Machine-learning estimates for possibly hypothetical materials (not calculations).

Compound & Symmetry & System & Method & Remark & Result \\
\hline
tetragonal Sr$_{2}$Cu$_{4}$AgSn$_{3}$ & P-4m2, tetragonal & - & ML-r2SCAN & - & imaginary part of the dielectric function at 633 nm 13.1 \\
Cu2InGaS4 & I-4 & Sn on In's site & ML-DD-RSH-CAM & further charges may be stable & donor ionization energy (+/0) 0.51 eV \\